Machine-learning estimates, not calculations

Pt2Si3(0001) (P6_3/mmc)/LiTl(100) (Pm-3m) junction by surrogate r²SCAN+rVV10 => work per unit area to separate the interface into two free surfaces 2.1 J/m²
LaZn5(0001) (P6/mmm)/MoSi2(110) (I4/mmm) junction by surrogate r²SCAN+rVV10 => work per unit area to separate the interface into two free surfaces 2.9 J/m²
P4/nmm ZrS(001) on Pnma Sb2S3(101) by surrogate r²SCAN+rVV10 (remark: this method failed a lab check: work of separation) => work per unit area to separate the interface into two free surfaces 0.5 J/m²
P63/mmc MnSb(10-11) on P-3m1 HfTe2(0001) by surrogate r²SCAN+rVV10 => work per unit area to separate the interface into two free surfaces 0.7 J/m²
R-3 Mo3Te4(01-12) on P21/m Nb2Se3(10-1) by surrogate r²SCAN+rVV10 => work per unit area to separate the interface into two free surfaces 0.5 J/m²
CuPd(110) bonded to CaMoO4(112) by surrogate r²SCAN+rVV10 (remark: this method failed a lab check: a work of adhesion's change between two substrates) => reversible work per unit area to separate the interface into two free surfaces 0.8 J/m²
TbZn(100) (Pm-3m)/VH2(111) (Fm-3m) junction by surrogate r²SCAN+rVV10 => work per unit area to separate the interface into two free surfaces 2.7 J/m²
Ni(001) bonded to W2B(101) by surrogate r²SCAN+rVV10 (remark: this method has passed no lab check, and failed one on pairs that react) => reversible work per unit area to separate the interface into two free surfaces 5 J/m²
KCuO2(010) (Cmcm)/BaS3(100) (P-42_1m) junction by surrogate r²SCAN+rVV10 => work per unit area to separate the interface into two free surfaces 0.2 J/m²
Tc(0001) (P6_3/mmc)/YN(100) (Fm-3m) junction by surrogate r²SCAN+rVV10 (remark: this method failed a lab check: work of separation) => work per unit area to separate the interface into two free surfaces 2.2 J/m²
CrO2(110) (P4_2/mnm)/CuGaSe2(101) (I-42d) junction by surrogate r²SCAN+rVV10 (remark: this method failed a lab check: work of separation) => work per unit area to separate the interface into two free surfaces 1.1 J/m²
Ti4O5(100) (I4/m)/Cr3Si(100) (Pm-3n) junction by surrogate r²SCAN+rVV10 => work per unit area to separate the interface into two free surfaces 3.4 J/m²